According to ML-DFT (r2SCAN), (Sn,Tc)O_x-inserted amorphous SiO2/HfO2 (inserted cations: 75% Sn, 25% Tc) (remark: a learned potential made the glass; this method failed a lab check; the HfO2 is largely crystalline) has a ΔV_T of -0.068 V.
At the ML-r²SCAN+rVV10 level, a film of In(101) on Ti-terminated tetragonal perovskite-type PbTiO3(100) (remark: this method failed a lab check) shows an interfacial work of separation of 0.69 J m⁻².